A fitted model's guesses for real and hypothetical materials (not simulated directly):

[ML-r2SCAN] Sn5Al8Ge2 [No. 167]: estimated band gap = 0.03 eV
[ML-r2SCAN] Al2Nb3C (211) [No. 213]: work function = 3.88 eV
[ML-HSE06] CdCuO2 [No. 12]: electronic permittivity = 4.98
[ML-HSE06 + spin-orbit coupling] Zn0.9375Cd0.0625S0.375Se0.625/Si0.15625Ge0.84375 heterojunction, (001) orientation, at the in-plane lattice constant of Ge (remark: this method failed a lab check): hole barrier from the first layer into the second = -1.50 eV
[ML-r2SCAN+rVV10] bilayer of AgAlAs2Se6 (remark: this method failed a lab check): work of separation = 0.271 J/m²
[ML-r2SCAN+rVV10 with HSE06 band edges] Ta (110) bonded to Na2O (111): electron barrier = 2.33 eV
[ML-r2SCAN, quasi-harmonic to first order] Ca3Y6As7P [C2]: mean linear thermal expansion at 300 K by r2SCAN = 11.5 10⁻⁶/K
[ML-r2SCAN+rVV10] GaLaBa2Se5 [No. 25]: electron effective mass = 0.34 electron masses
[ML-HSE06] PuCoO4 [No. 65]: estimated band gap = 1.67 eV
[ML-r2SCAN+rVV10] LiF (100) (Fm-3m)/LaAlO3 (100) (Pm-3m) interface (remark: this method failed a lab check): work of separation = 1.20 J/m²
[ML-HSE06] Fe2P3O10Cl [C2], Fe on P's site (remark: further charges may be stable): transition level above valence band (+1/0) = 0.54 eV
[ML-r2SCAN] Be4CdTe4S [No. 160], temperature: 300: mean lattice thermal conductivity with one isotope of each element at 300 K by the Boltzmann equation in r2SCAN = 15.4 W/(m K)
[ML-r2SCAN] MgHf3O4 [Cmmm]: shear modulus = 112 GPa
[ML-r2SCAN] Ba in the Mo matrix (T = 550 K): free energy of segregation to grain boundaries = -2.55 eV
[ML-r2SCAN+rVV10 with HSE06 band edges] SrZn2P2 (0001) (P-3m1)/TiO2 (110) (P4_2/mnm) stack: valence offset (film less substrate) = 2.89 eV
[ML-r2SCAN] Nb6ZnON10 [No. 12]: electronic permittivity by r2SCAN = 10.6